Learned estimates of DFT results for possibly hypothetical materials (not calculations).

compound; symmetry; method; predicted band-gap energy [eV]
Cs3TaNbAs4Pt; Cm, No. 8; ML-DFT-r2SCAN; 0.00